Estimates from a network trained on simulations for possibly hypothetical materials (not simulated directly):

We ran ML-r2SCAN+rVV10 on bilayer ZrTeSe (remark: this method failed a lab check) and found that its W_sep is 0.295 J m-2.

When amorphous Si61Ta39 oxynitride with 26% N is calculated with an ML model of a learned potential, the mass density is 4.55 g/cm3.

When 1L GaS supported on Ru(0001) is calculated with ML-r2SCAN+rVV10, the W_ad (unrelaxed) is 1.23 J m-2.

When Sc14Cs2S7O (space group C2/m) is calculated with ML-PBEsol + spin-orbit coupling, the resistivity ρ at 300 K is 111 μΩ·cm.

We ran ML-r2SCAN on MgCa2GeN (space group P4/mmm) and found that its shear elastic modulus is 49.0 GPa.

When rhombohedral CuGaO2(01-12) grown on tetragonal BaTiO3(110) is calculated with ML-r2SCAN+rVV10 with HSE06 band edges, the barrier height for holes going from CuGaO2 to BaTiO3 is 2.12 eV.

When a vacant Zn site in ordered Mg0.5Zn0.5Te0.5S0.5 (space group R3m) is calculated with ML-DD-RSH-CAM (remark: further charges may be stable), the charge-state transition level (1-/0) referenced to the VBM is 0.60 eV.

When a-Ta0.87Nb0.13O2.5 is calculated with ML-r2SCAN+rVV10 (remark: a learned potential made the glass), the mass density is 7.01 g/cm3.